Na₅Li₉Br₂Cl₁₂ in P1 / ML-DFT-r2SCAN / K_0 24.2 GPa
Sc₆ZnP₂Se₃ in C2/m / ML-DFT-r2SCAN / K_0 86 GPa